Surrogate-model predictions

With surrogate HSE06, we obtain for Li on Hf's site next to Ti on Hf's site in HfO2 in Pca21 an E_bind (neutral pair from neutral constituents, energy released on pairing) of 0.39 eV.